According to ML-r2SCAN, MgAg5Rh2F20 (P21) has an effective mass of electrons of 7.3 m₀.
According to ML-r2SCAN, Ni4IrPt4 (I4/mmm) has an estimated band gap Eg of 0.00 eV.
According to ML-r²SCAN+U, the (101) surface of Ba2FeMoO6 (P21/c) (from the bulk band edges) has a VBM depth below vacuum of 3.40 eV.
At the ML-r²SCAN+rVV10 level, K12Mg3Ga2I21 (P21/c) shows an estimated band gap Eg of 0.69 eV.